{"compound": "monoclinic La₃Ni₄Zn₇", "space_group": "No. 12", "method": "ML-r²SCAN", "maximum Drude plasma frequency [eV]": 4.2}
{"compound": "monoclinic Ba₂Pd₂Si", "space_group": "No. 12", "method": "ML-r²SCAN+rVV10", "maximum Drude plasma frequency [eV]": 3.1}